# Properties predicted by machine learning for materials that may not exist (not simulated directly)

We ran ML-r²SCAN shifted to the HSE06 gap with spin–orbit coupling on BiSc6RbP4O21 (P2/c) and found that its birefringence at 589 nm is 0.05.
We ran ML-r²SCAN shifted to the HSE06 gap on the barium magnesium molybdenum oxide BaMgMo2O8 (I-4m2) and found that its refractive index at long wavelengths is 1.9.